the Ga2AsP(001) [zincblende (100)]/HgCdTe2(112) [zincblende (110)] interface was studied in ML-r2SCAN+rVV10 (remark: this method failed a lab check), where its work of separation equals 0.60 J/m².
monoclinic FrV2O2(PO4)(P2O7) in P2/c was studied in ML-r2SCAN+U, where its hole mass equals 8.5 m_e.
A dilute Sc impurity in cubic metallic rhodium (Rh) in Fm-3m was studied in ML-r²SCAN, where its heat of solution from its element equals -2.36 eV.
Within ML-r2SCAN+U, LiCrN2O7 in P21 (at 300 K) is found to have an isotopically pure lattice thermal conductivity of 1.48 W/(m K).
C5H12CuIN2S in P-1 was studied in ML-r2SCAN+rVV10, where its shear modulus equals 6.0 GPa.
amorphous Si18.7Al11.2La10O42.1N18 was studied in ML-r2SCAN+rVV10 (remark: a learned potential made the glass), where its Young's modulus equals 112 GPa.
amorphous C85H15 at 2.103 g/cm³ was studied in ML-r2SCAN+rVV10 (remark: a learned potential made the glass), where its formation energy equals 0.44 eV/atom.
monoclinic Ga3ONSe2 (20-1) in C2/m (from the bulk band edges) was studied in ML-r²SCAN, where its ionization energy equals 6.36 eV.
Within ML-r2SCAN+rVV10, Fm-3m LiI(110) on P2/c ScTaO4(110), fit 2 (remark: this method failed a lab check) is found to have a work of separation of 0.65 J/m².
Within ML-vdW-DF-cx, AlGa7Te7O in C2/m is found to have a formation energy of -0.43 eV/atom.
Within ML-r2SCAN+rVV10 with HSE06 band edges, TaVO5(100) on top of CsF(100), lattice match 2 is found to have a valence offset (film less substrate) of -1.61 eV.
the 1L SnSe2/Zn(0001) interface was studied in ML-r2SCAN+rVV10 with HSE06 band edges (remark: this method failed a lab check), where its electron barrier equals 0.05 eV.